These calculated values have been blurred a little, so none is exact

Task: estimate the approximate HSE06 result for Al on Hf's site next to Mg on Hf's site in HfZrO4 [Pc] (an ordered alloy) (remark: the host may rearrange around Al_Hf–Mg_Hf(0); the host may rearrange around Al_Hf–Mg_Hf(-1)).
Answer: 0/-1 charge-state transition energy above the VBM 1 eV